Properties predicted by machine learning (not first-principles results).

Q: What does ML-r2SCAN meta-GGA give for the (010) surface of CaTa2O4 (Pbcm, no. 57) (from the bulk band edges)?
A: The valence band maximum below the vacuum level is 1.98 eV.

Q: What does ML-r2SCAN+rVV10 with HSE06 band edges give for Mg vacancy in MgZnTe2 (Pna21) (in the growth that favours it most) (remark: further charges may be stable)?
A: The defect formation enthalpy with the Fermi energy at midgap is 0.79 eV.

Task: estimate the ML-r2SCAN meta-GGA result for NaMg3AlTe5 (P213, no. 198).
Answer: bulk modulus K 28.9 GPa

Q: What does ML-r2SCAN meta-GGA give for Pb3Ir deposited on hafnium silicate (remark: a learned potential made the glass)?
A: The work of separation W_sep without relaxation is 0.19 J/m^2.

Task: estimate the ML-r2SCAN+U+rVV10 result for CsHg4Cl9 (I41/a, no. 88) (at 300 K).
Answer: isotopically pure lattice thermal conductivity 0.33 W/mK

Task: estimate the ML-r2SCAN with HSE06's shift result for amorphous Ta11.6Zr11.3Hf8.5O68.6 (remark: a learned potential made the glass; this method failed a lab check).
Answer: predicted Tauc gap 4.86 eV

Task: estimate the ML-r2SCAN+rVV10 result for Mn and Cu on each other's sites in Cu2MnHfS4 (Pna21) (charge: 0).
Answer: swap energy ΔE_swap for two nearby atoms 0.49 eV

Task: estimate the ML-r2SCAN+rVV10 result for Si16H16O5Se (P-1, no. 2).
Answer: E_form -0.49 eV per atom

Task: estimate the ML-r2SCAN meta-GGA result for Au alloyed with Cd (T = 650 K).
Answer: grain-boundary segregation free energy ΔG_seg -0.23 eV

Task: estimate the ML-r2SCAN meta-GGA result for Ta alloyed with Os (T = 600 K).
Answer: grain-boundary segregation free energy ΔG_seg -0.37 eV

Task: estimate the ML-r2SCAN meta-GGA result for Mg6Sn3Hg21Au10 (P-62m, no. 189).
Answer: E_form -0.12 eV per atom

Task: estimate the ML-r2SCAN meta-GGA result for Cs2SrTaO4F (Pnma, no. 62).
Answer: E_form -2.95 eV per atom

Task: estimate the ML-r2SCAN meta-GGA result for Mg4Ag4Ge7O20 (Cm).
Answer: predicted E_g 1.42 eV

Q: What does ML-HSE06 hybrid DFT give for Y6TaN12 (R3)?
A: The predicted E_g is 0.19 eV.

Q: What does ML-r2SCAN meta-GGA give for amorphous yttrium-barium-silicon (63 at.% Y, 26 at.% Ba and 11 at.% Si) (remark: a learned potential made the glass)?
A: The mass per unit volume is 4.34 g/cm3.

Q: What does ML-r2SCAN with HSE06's shift give for amorphous Zr29.3P2W1.3O67.4 (remark: a learned potential made the glass; this method failed a lab check)?
A: The predicted Tauc gap is 4.69 eV.

Q: What does ML-HSE06 hybrid DFT give for the (110) surface of löllingite (FeAs2) (from the bulk band edges)?
A: The valence band maximum below the vacuum level is 5.73 eV.

Task: estimate the ML-r2SCAN meta-GGA result for the (401) surface of Rb2GeSe3 (C2/m, no. 12).
Answer: surface energy γ 0.16 J/m^2

Q: What does ML-r2SCAN meta-GGA give for the (100) surface of InTlH3 (P21/c)?
A: The surface energy γ is 0.14 J/m^2.

Q: What does an ML model of a dielectric-dependent hybrid+SOC give for potassium tantalate/lead zirconate (substrate: Ba0.5Sr0.5HfO3(001)) (remark: this method failed a lab check)?
A: The valence band step from PbZrO3 to KTaO3 is -0.66 eV.

Task: estimate the ML-r2SCAN meta-GGA result for the (10-12) surface of Mg6Ag2N (P-3m1, no. 164).
Answer: CO adsorption energy (r2SCAN) -0.81 eV

Task: estimate the ML-r2SCAN and r2SCAN+rVV10 result for GdNbSiN4 (Cc, no. 9).
Answer: high-frequency dielectric constant 6.71

Task: estimate the ML-r2SCAN with HSE06 band edges result for scandium/β-Ga2O3(010) (remark: this method failed a lab check).
Answer: Schottky barrier height for electrons 0.10 eV

Q: What does ML-r2SCAN+rVV10 give for amorphous Si20.8La10.8B4.3O64.2 (remark: a learned potential made the glass)?
A: The Young modulus is 65 GPa.

Task: estimate the ML-r2SCAN meta-GGA result for MgScReN4 (Imma, no. 74).
Answer: E_form -0.95 eV per atom

Q: What does ML-r2SCAN meta-GGA give for amorphous iron-zinc-boron (46 at.% Fe, 19 at.% Zn and 35 at.% B) (remark: a learned potential made the glass; the modulus is about 15% above a fully relaxed glass's)?
A: The Young modulus is 173 GPa.

Task: estimate the ML-r2SCAN+rVV10 with HSE06 band edges result for tantalum borate (110) on gallium antimonide (100).
Answer: valence band step from GaSb to TaBO4 -4.62 eV

Q: What does ML-r2SCAN+rVV10 give for an iron(110) contact to ML bismuth selenide?
A: The ideal work of separation (unrelaxed) is 3.61 J/m^2.

Q: What does ML-r2SCAN meta-GGA give for the (111) surface of Pb3Bi2S6 (Pmmn, no. 59)?
A: The r2SCAN-calculated oxygen adsorption energy ΔE_O is 1.50 eV.

Q: What does ML-r2SCAN+rVV10 give for amorphous (Hf0.58Ge0.42)O2 (remark: a learned potential made the glass)?
A: The energy of formation is -2.87 eV per atom.

Task: estimate the ML-r2SCAN with HSE06 band edges result for scandium diboride/β-Ga2O3(100) (remark: this method failed a lab check).
Answer: Schottky barrier height for electrons 0.13 eV

Q: What does ML-r2SCANh give for Ba35ZnO36 (P1)?
A: The static k value is 35.4.